Calculated results with some random noise added

Q: What does approximate HSE06 give for an oxygen atom at an interstitial site beside silicon substituting for hafnium in monoclinic HfO2?
A: The E(0/-2) − E_VBM is 2.79 eV.